Estimated by a model fitted to DFT

Within ML-r2SCAN+rVV10, a film of CuZn(110) on TiC(001) (rock salt structure) (remark: this method has passed no lab check, and failed one on pairs that react) is found to have a W_sep of 2.3 J m⁻².